Surrogate-model predictions for real and hypothetical materials (not first-principles results)

With ML-r2SCAN meta-GGA, we obtain for RhPt<sub>3</sub>Si<sub>4</sub> [P2<sub>1</sub>/m] a mean linear thermal expansion at 300 K of 8.6 ppm/K.

Calculations on Sc2SiPd2O7 [C222] with ML-r2SCAN meta-GGA yield a mean linear thermal expansion at 300 K of 4.8 ppm/K.

With ML-r2SCAN meta-GGA, we obtain for BaEr<sub>4</sub>Si<sub>5</sub>O<sub>17</sub> [P2<sub>1</sub>/m] a mean linear thermal expansion at 300 K of 4.4 ppm/K.

With ML-r2SCAN meta-GGA, we obtain for CaHf2Sn4 [I4/mmm] a mean linear thermal expansion at 300 K of 13.3 ppm/K.

Calculations on Hf3InN [Pm-3m] with ML-r2SCAN, quasi-harmonic to first order yield a mean linear thermal expansion at 300 K by r2SCAN of 6.6 10⁻⁶/K.

Calculations on PbS<sub>2</sub> [R-3m] with ML-r2SCAN+rVV10 yield a mean linear thermal expansion at 300 K of 14.7 ppm/K.

Calculations on Zr<sub>6</sub>Fe<sub>2</sub>Co<sub>6</sub>Pt [P-62m] with ML-r2SCAN, quasi-harmonic to first order yield a mean linear thermal expansion at 300 K by r2SCAN of 9.6 10⁻⁶/K.

Calculations on Pt3PdBi4Ce [Amm2, no. 38] with ML-r2SCAN meta-GGA yield a mean linear thermal expansion at 300 K of 12.5 ppm/K.

With ML-r2SCAN, quasi-harmonic to first order, we obtain for CsNaLi<sub>6</sub>Si<sub>8</sub>O<sub>20</sub> [P2] a mean linear thermal expansion at 300 K by r2SCAN of 11.9 10⁻⁶/K.

Calculations on K2Sn2Te3 [P213] with ML-r2SCAN, quasi-harmonic to first order yield a mean linear thermal expansion at 300 K by r2SCAN of 30.0 10⁻⁶/K.

With ML-r2SCAN, quasi-harmonic to first order, we obtain for La<sub>2</sub>Al<sub>2</sub>Sn<sub>3</sub> [C2/m] a mean linear thermal expansion at 300 K by r2SCAN of 12.6 10⁻⁶/K.

Calculations on PFe<sub>6</sub>Ga<sub>6</sub> [Immm] with ML-r2SCAN meta-GGA yield a mean linear thermal expansion at 300 K of 13.2 ppm/K.

With ML-r2SCAN, quasi-harmonic to first order, we obtain for Sc2InAl2 [Cmmm] a mean linear thermal expansion at 300 K by r2SCAN of 12.3 10⁻⁶/K.

Calculations on Ca6GaN5 [P63/mcm] with ML-r2SCAN meta-GGA yield a mean linear thermal expansion at 300 K of 10.9 ppm/K.

Calculations on V<sub>3</sub>Sb [Pm-3n] with ML-r2SCAN, quasi-harmonic to first order yield a mean linear thermal expansion at 300 K by r2SCAN of 8.0 10⁻⁶/K.

With ML-r2SCAN, quasi-harmonic to first order, we obtain for Fe2Si [Cmmm] a mean linear thermal expansion at 300 K by r2SCAN of 11.0 10⁻⁶/K.